Machine-learning estimates, not calculations

[ML-estimated HSE06] 3C-SiC, substitutional As on the C sublattice paired with B on the Si site: neutral-state association energy = 3.46 eV